Surrogate-model predictions

ML-estimated HSE06 gives Be substituting for Zr paired with a Cu_i interstitial in monoclinic ZrO2 (P21/c) an energy lowering upon pairing, Be_Zr(-1) + Cu_i(+2) → Be_Zr–Cu_i(+1) of 2.16 eV.
ML-predicted HSE06 gives Be on In's site next to Sn on In's site in c-In2O3 a binding energy with the Fermi level at the conduction band's bottom of 0.43 eV.
estimated HSE06 gives a nearest-neighbor pair of an extra, interstitial F atom and a Ga_P substitution in zinc-blende GaP (F-43m) a binding energy with the Fermi level at the conduction band's bottom of -0.5 eV.
ML-predicted HSE06 gives P occupying one Si site paired with Zn at a site normally held by Si at nearest-neighbour distance in quartz (SiO2) (P3221) a binding energy (positive if they attract) (between neutral defects) of 6.29 eV.
ML-estimated HSE06 predicts that one Mn atom in place of a host Ga atom as a nearest neighbour of P substituting for N in wurtzite GaN has a complex binding energy with E_F at the conduction band's bottom of 0.12 eV.
surrogate HSE06 predicts that the first-neighbour pair formed by C at a site normally held by O and the Cu_i defect in β-Ga2O3 (remark: shallow levels aren't counted) has an energy of the +2/+1 transition below the conduction band bottom of 2.11 eV.
estimated HSE06 gives a Na_i interstitial beside Bi on the Si site in diamond cubic Si (Fd-3m) a binding energy of the pair in charge state +2 of -0.34 eV.
ML-HSE06 gives N on O's site next to interstitial Cr in monoclinic HfO2 (remark: shallow levels aren't counted) a position of the 0/-1 level above the VBM of 4.1 eV.
ML-HSE06 gives the nearest-neighbour pair of interstitial Ni and a single Be interstitial in zinc-blende AlAs a binding energy evaluated at the conduction band's bottom of 0.44 eV.
ML-HSE06 gives the first-neighbour pair formed by F occupying one As site and the Nb-on-Ga substitution in zinc-blende GaAs a binding energy of the -2 complex of 1.14 eV.
surrogate HSE06 gives interstitial nitrogen diffusion in Y2O3 (Ia-3) (bixbyite, charge +1) a migration barrier of 1.82 eV.
ML-predicted HSE06 predicts that a single O atom replacing C paired with Au substituting for C at nearest-neighbour distance in 3C-SiC has an energy gain upon Au_C(-2) + O_C(+1) → Au_C–O_C(-1) of 2.83 eV.